A fitted model's guesses for materials that may not exist (not simulated directly).

Calculations on the β-Al0.25In0.25Ga1.5O3/β-(Al0.25Ga0.75)2O3 heterojunction (substrate: β-Al1.25Ga0.75O3(010)) with an ML model of a dielectric-dependent hybrid with spin–orbit coupling (remark: this method failed a lab check) yield a conduction-band edge of β-Al0.5Ga1.5O3 above that of β-Al0.25In0.25Ga1.5O3 of 0.59 eV.

Calculations on NaSbO3/NaTaO3 on KTaO3(001) with an ML model of a dielectric-dependent hybrid with spin–orbit coupling (remark: this method failed a lab check) yield a conduction-band edge of NaTaO3 above that of NaSbO3 of 1.66 eV.

Calculations on the β-Al0.75In0.5Ga0.75O3/β-Sc2O3 heterojunction (substrate: β-Al1.25In0.25Ga0.5O3(001)) with an ML model of a dielectric-dependent hybrid with spin–orbit coupling (remark: this method failed a lab check) yield a conduction-band edge of β-Sc2O3 above that of β-Al0.75In0.5Ga0.75O3 of 1.36 eV.

With an ML model of a dielectric-dependent hybrid with spin–orbit coupling, we obtain for NaSbO3/BiAl0.25Sc0.75O3 on PrScO3(001) (remark: this method failed a lab check) a conduction-band edge of BiAl0.25Sc0.75O3 above that of NaSbO3 of 1.88 eV.

Calculations on Sr0.5Pb0.5Zr0.25Ti0.75O3/Sr0.5Pb0.5Zr0.5Ti0.5O3 on SrTiO3(001) with an ML model of a dielectric-dependent hybrid with spin–orbit coupling (remark: this method failed a lab check) yield a conduction-band edge of Sr0.5Pb0.5Zr0.5Ti0.5O3 above that of Sr0.5Pb0.5Zr0.25Ti0.75O3 of 0.63 eV.

Calculations on the sodium tantalate/sodium antimonate heterojunction (substrate: Sr0.5Pb0.5HfO3(001)) with an ML model of a dielectric-dependent hybrid with spin–orbit coupling (remark: this method failed a lab check) yield a conduction-band edge of NaSbO3 above that of NaTaO3 of -1.75 eV.

Calculations on the potassium niobate/Ba0.5Pb0.5TiO3 heterojunction (substrate: Ba0.5Pb0.5ZrO3(001)) with an ML model of a dielectric-dependent hybrid with spin–orbit coupling (remark: this method failed a lab check) yield a conduction-band edge of Ba0.5Pb0.5TiO3 above that of KNbO3 of 0.21 eV.

With an ML model of a dielectric-dependent hybrid with spin–orbit coupling, we obtain for the lead titanate/Sr0.5Ca0.5Zr0.25Sn0.75O3 heterojunction (substrate: GdScO3(001)) (remark: this method failed a lab check) a conduction-band edge of Sr0.5Ca0.5Zr0.25Sn0.75O3 above that of PbTiO3 of 1.47 eV.